Surrogate-model predictions

film of CaGeN2(110) on TlBiTe2(0001) | estimated r2SCAN+rVV10 | work of separation 0.4 J/m²
film of PdAs2(110) on TlCl(110) | estimated r2SCAN+rVV10 (remark: this method failed a lab check: work of separation) | work of separation 0.5 J/m²
film of Au(110) on CaCl2(110) | estimated r2SCAN+rVV10 (remark: this method failed a lab check: work of separation) | work of separation 0.4 J/m²
film of ScGe(001) on TaIrTe4(001) | estimated r2SCAN+rVV10 | work of separation 0.7 J/m²
film of BaZnO2(01-12) on LiZnP(110) | estimated r2SCAN+rVV10 | work of separation 1.2 J/m²
Pm-3m BaNbO3(110) on P4/nmm ThOTe(001) | estimated r2SCAN+rVV10 (remark: this method failed a lab check: work of separation) | work of separation 0.5 J/m²
film of LaCu2(10-11) on Cu2ZnSnS4(100) | estimated r2SCAN+rVV10 (remark: this method failed a lab check: work of separation) | work of separation 1.8 J/m²
Fm-3m Au(110) on P4/mbm V3B2(201) | estimated r2SCAN+rVV10 | work of separation 3.3 J/m²
F-43m CdTe(110) on Fd-3m C(111) | estimated r2SCAN+rVV10 | work of separation 1.4 J/m²
film of MgCN2(11-20) on MgSiN2(010) | estimated r2SCAN+rVV10 | work of separation 1.2 J/m²
film of Zr(0001) on Ag2SO4(001) | estimated r2SCAN+rVV10 (remark: this method failed a lab check: work of separation) | work of separation 3.4 J/m²
film of YGa2(0001) on Na2S(111) | estimated r2SCAN+rVV10 (remark: this method failed a lab check: work of separation) | work of separation 0.6 J/m²
film of Ni3P(110) on cubic CdS(100) | estimated r2SCAN+rVV10 (remark: this method failed a lab check: work of separation) | work of separation 1.1 J/m²
film of MgGeN2(010) on MgNb2O6(100) | estimated r2SCAN+rVV10 | work of separation 1.5 J/m²
P21/m ZrTe3(001) on I4/m Zr5Te4(110) | estimated r2SCAN+rVV10 | work of separation 0.8 J/m²
film of TaSi2(0001) on Te2O5(100) | estimated r2SCAN+rVV10 (remark: this method failed a lab check: work of separation) | work of separation 3.2 J/m²
film of Ru(10-11) on Ni3N(11-21) | estimated r2SCAN+rVV10 | work of separation 5.2 J/m²
film of Ba2OTe(001) on AgLaOS(001) | estimated r2SCAN+rVV10 | work of separation 0.9 J/m²
Pm-3m Fe4N(100) on Cmcm NaAlF4(010) | estimated r2SCAN+rVV10 (remark: this method failed a lab check: work of separation) | work of separation 0.4 J/m²
Pnma Co2Si(001) on P3121 Te(10-10) | estimated r2SCAN+rVV10 (remark: this method failed a lab check: work of separation) | work of separation 2.3 J/m²
film of TiC(100) on Tc(10-10) | estimated r2SCAN+rVV10 | work of separation 3.6 J/m²
film of YPt3(100) on Hf2S(0001) | estimated r2SCAN+rVV10 | work of separation 6.1 J/m²
film of Hf3Al3C5(0001) on Cu2O(111) | estimated r2SCAN+rVV10 (remark: this method failed a lab check: work of separation) | work of separation 2.5 J/m²
R3m Sb2TeSe2(0001) on P-3m1 Ac2O3(01-11) | estimated r2SCAN+rVV10 | work of separation 0.7 J/m²